Machine-learning estimates for materials that may not exist (not simulated directly)

ML-DFT-r2SCAN run on (01-12)-oriented rhombohedral InCoF6 surface (R-3) finished: valence band maximum below the vacuum level = 9.20 eV
ML-r2SCAN+rVV10 with HSE06 band edges run on 1L-α-In2Se3 (tetrahedral In down) contacted by RhTe2 (remark: this method failed a lab check) finished: Schottky barrier height for electrons = 0.99 eV
ML-DFT-PBEsol run on cubic CdPt3O4 (Pm-3n) finished: modulus of elasticity in shear = 49 GPa
ML-DFT-r2SCAN run on lanthanum in hexagonal close-packed cobalt at 850 K finished: grain boundary segregation free energy = -1.79 eV
ML-GW (G0W0@r2SCAN) run on RbY2CuSe4 (Cmcm) finished: predicted electronic band gap = 1.83 eV
ML-r2SCAN+rVV10 run on (1 1 0)-oriented cubic Ti6Pd7V16 surface (Fm-3m) finished: surface formation energy = 2.49 J/m2
ML-r2SCAN+rVV10 run on hexagonal Pm(0001)/cubic CaS(100) interface (remark: this method failed a lab check) finished: work of separation (WoS) = 0.92 J/m2
ML-RPBE run on (1 0 0)-oriented tetragonal Hf2Co2In surface (P4/mbm) finished: RPBE ΔE_ads(*C) = 1.41 eV